Surrogate-model predictions

Formula, Method, Remark, Work of separation [J/m^2]
monoclinic Ni5Ge3(100) covered by fcc Ag(100), estimated r2SCAN+rVV10, -, 2.39
cubic AuZn(111) covered by bcc W(111), estimated r2SCAN+rVV10, -, 4.17
tetragonal Sr2Nb5O9(001) covered by hexagonal Ti2GaC(0001), estimated r2SCAN+rVV10, -, 2.52
P42/mnm TaO2(100) on P-6m2 ZrTe(10-11), estimated r2SCAN+rVV10, -, 1.93
Pm-3m SrMg(110) on Im-3m Na(110), estimated r2SCAN+rVV10, -, 0.7
fcc Ni(111) covered by cubic LaPb3(111), estimated r2SCAN+rVV10, -, 2.63
tetragonal YB4(100) covered by orthorhombic Pd3Te2(021), estimated r2SCAN+rVV10, -, 2.56
fcc Ni(111) covered by tetragonal CoGa3(001), estimated r2SCAN+rVV10, -, 3.43
Pm-3m YbHg(100) on Ibam Ti6Ge5(010), estimated r2SCAN+rVV10, -, 2.32
orthorhombic Ag3PSe4(010) covered by rhombohedral KYS2(0001), estimated r2SCAN+rVV10, -, 0.4
fluorite-type NiSi2(111) covered by L10 MnPt(110), estimated r2SCAN+rVV10, -, 3.24
rhombohedral RbLuS2(0001) covered by triclinic Bi4O7(010), estimated r2SCAN+rVV10, -, 1.19
hexagonal WC(10-10) covered by CrB-type NiB(010), estimated r2SCAN+rVV10, -, 3.15
tetragonal LaOF(101) covered by cubic Ca(111), estimated r2SCAN+rVV10, this method failed a lab check: work of separation, 1.12
cubic RhSi(110) covered by pyrite-type PdSb2(110), estimated r2SCAN+rVV10, -, 2.02
tetragonal ZnGeAs2(100) covered by orthorhombic Cr3C2(100), estimated r2SCAN+rVV10, this method failed a lab check: work of separation, 2.94
Fm-3m HfN(100) on F-43m GaN(110), estimated r2SCAN+rVV10, this method failed a lab check: work of separation, 2.7
Zr(0001)/ZrC(110) interface, estimated r2SCAN+rVV10, "this method has passed no lab check, and failed one on pairs that react", 4.54
bcc W(111) covered by CsCl-type LiTl(110), estimated r2SCAN+rVV10, -, 2.46
tetragonal ZnGeAs2(100) covered by orthorhombic PdS2(001), estimated r2SCAN+rVV10, -, 0.38
cubic YZn(100) covered by cubic Fe(100), estimated r2SCAN+rVV10, -, 3.22
Pd(001)/CaO(110) interface, estimated r2SCAN+rVV10, this method failed a lab check: a work of adhesion's change between two substrates, 1.7
β-Mn-type Mo3Al2C(110) covered by L12 NbIr3(110), estimated r2SCAN+rVV10, -, 5.55
cubic Ti2C(110) covered by bcc V(100), estimated r2SCAN+rVV10, -, 4.85
orthorhombic SrCaSi(001) covered by hexagonal WC(10-10), estimated r2SCAN+rVV10, this method failed a lab check: work of separation, 2.06
fcc Au(111) covered by orthorhombic W2C(010), estimated r2SCAN+rVV10, -, 3.26
cubic CsF(100) covered by rock-salt HgPo(100), estimated r2SCAN+rVV10, this method failed a lab check: work of separation, 0.34
I4/mmm Ba2ZnN2(110) on F-43m CdS(110), estimated r2SCAN+rVV10, -, 0.9
rhombohedral MgPSe3(0001) covered by orthorhombic BaCO3(001), estimated r2SCAN+rVV10, -, 0.27
Ibam Ba2ZnAs2(010) on Fm-3m LiI(100), estimated r2SCAN+rVV10, -, 0.38
rhombohedral Ti2O3(11-20) covered by cubic YbHg(111), estimated r2SCAN+rVV10, -, 1.53
trigonal NiTe2(0001) covered by L21 Co2FeAl(111), estimated r2SCAN+rVV10, -, 2.86